Estimates for ideal, clean interfaces

a β-MoTe2(001)/CaSb2O6(10-11) stack was studied in ML-estimated r2SCAN+rVV10 (remark: this method failed a lab check: work of separation), where its work of separation equals 0.31 J/m².
Within ML-estimated r2SCAN+rVV10, a BiFeO3(11-20)/rhombohedral LaAlO3(11-20) stack is found to have a work of separation of 3.34 J/m².